Machine-learning estimates for materials that may not exist.

MgPSeS₂ in #12, T = 300 K by ML-r²SCAN+rVV10 -> phonon thermal conductivity of the isotopically pure crystal 6.3 W m⁻¹ K⁻¹
Re₃Ni/HfO₂ gate stack by ML-DFT-r2SCAN (remark: a learned potential made the glass) -> unrelaxed work of adhesion 2.39 J m⁻²
amorphous TiSnOx (Ti:Sn = 86:14) by ML-DFT-r2SCAN (remark: a learned potential made the glass) -> static k value 28.2
Ti2NbO5 in Pca21 by ML-r²SCAN+U (remark: without LO-TO splitting) -> highest Γ-point phonon frequency 723 cm-1
face-centered cubic Pd, isolated Ta solute atom by ML-DFT-r2SCAN -> ΔH_sol (elemental solute reference) -2.93 eV
IrAg₂Si in #194 by ML-DFT-r2SCAN -> formation energy per atom -0.17 eV per atom
Ba₆SrTiNb₄O₁₃ in #123 by ML-DFT-r2SCAN -> predicted Eg 0.00 eV
HgZnSi₂As₄ in #82 by ML-r²SCANh -> predicted Eg 1.49 eV
CoCdGa₅ in #123 by ML-DFT-r2SCAN -> predicted Eg 0.00 eV
NdCu₄Ag in #216, neutral copper vacancy (VCu), μ_Cu at the Cu-rich limit by ML-DFT-r2SCAN -> formation energy 0.89 eV
HfO₂(100) [P4₂/nmc]/Ni₃S₂(21-31) [R32] interface by ML-r²SCAN+rVV10 (remark: this method failed a lab check) -> separation work 1.14 J m⁻²
Sc₃InH₂ in #194 by ML-DFT-r2SCAN -> intrinsic resistivity at 300 K 37.4 μΩ·cm
Ca4Sc6V5Si9C2 in Pc by ML-DFT-r2SCAN -> free-carrier plasma frequency 1.34 eV
Zr2BeS2 in R-3m by ML-DFT-r2SCAN -> formation energy per atom -1.33 eV per atom
CuCr₄GeS₈ in #216, Cuᵢ migration, path: the easiest by ML-r²SCAN on a learned potential's paths -> diffusion barrier 0.19 eV
amorphous Al53Y24B12Si11 oxide by ML-r²SCAN+rVV10 (remark: a learned potential made the glass) -> formation energy per atom -3.28 eV per atom
amorphous silicon boron magnesium oxynitride (Si₀.₆₅B₀.₂₅Mg₀.₁O₁.₃₁₃N₀.₃₀₈) by ML-r²SCAN+rVV10 (remark: a learned potential made the glass) -> material density 2.35 g cm⁻³
LaGd6TlCl18 in R-3 by ML-r²SCAN+rVV10 -> incompressibility 24.6 GPa
AlInO₃ in #62, (102) facet by ML-r²SCAN+rVV10 -> E_surf 1.82 J m⁻²
Ti6Mn4Sn3Mo in Fmm2 by ML-r²SCAN, quasi-harmonic to first order -> r2SCAN-calculated average linear thermal expansivity at T = 300 K 11.5 ×10⁻⁶ K⁻¹
Nb₈Ga in #139, (110) facet by ML-BEEF-vdW, on RPBE's structures -> BEEF-vdW adsorption energy of HCOO -2.88 eV
KNbO₃/Ba₀.₅Pb₀.₅Hf₀.₂₅Ti₀.₇₅O₃ interface, strained to BaTiO₃ (001) by an ML model of a dielectric-dependent hybrid with spin–orbit coupling (remark: this method failed a lab check) -> valence band lineup (KNbO₃ measured from Ba₀.₅Pb₀.₅Hf₀.₂₅Ti₀.₇₅O₃) -0.56 eV
Tl₂Mg₂Po₅ in #31 by ML-DFT-HSE06 -> predicted Eg 0.31 eV
In₂VO₅ in #63 by ML-r²SCAN+U -> formation energy per atom -2.08 eV per atom
Sc5MnCo6 in Immm by ML-DFT-r2SCAN -> shear modulus G 70 GPa
GaN with a Si₀.₈Nb₀.₂O₂.₁ overlayer by ML-r²SCAN with hybrid band edges (remark: a learned potential made the glass; this method failed a lab check) -> conduction-edge offset (Si₀.₈Nb₀.₂O₂.₁ relative to GaN) 2.30 eV
3C-SiC(100) with a ZrNi₃ overlayer by ML-DFT-r2SCAN -> specific interfacial energy 1.44 J m⁻²
MgSO4 in C2/m by ML-r²SCAN0 -> static relative permittivity 5.63
Zn₀.₆₈₇₅Cd₀.₃₁₂₅S₀.₃₁₂₅Se₀.₆₈₇₅/Ge₀.₆₈₇₅Si₀.₃₁₂₅ interface, strained to MgS₀.₆₈₇₅Se₀.₃₁₂₅ (110) by ML-HSE06 with spin–orbit coupling (remark: this method failed a lab check) -> valence band lineup (Zn₀.₆₈₇₅Cd₀.₃₁₂₅S₀.₃₁₂₅Se₀.₆₈₇₅ measured from Si₀.₃₁₂₅Ge₀.₆₈₇₅) -1.48 eV
amorphous Si₀.₄₂Nb₀.₃Sn₀.₂₈O₂.₁₅ by ML-DFT-r2SCAN (remark: a learned potential made the glass) -> static k value 9.4
MgSeO₃ in #62, aluminum-for-magnesium substitution (AlMg) by ML-r²SCAN with HSE06 band edges (remark: further charges may be stable) -> donor level (+1/0) above Ev 3.41 eV
La6Bi2Sb3Te in C2/m by ML-r²SCAN+rVV10 -> predicted Eg 0.00 eV